At the ML-r²SCAN+rVV10 with HSE06 band edges level, rhombohedral IrF₃(10-11) with a tetragonal YPO₄(110) overlayer shows a hole barrier from the film into the substrate of -1.98 eV.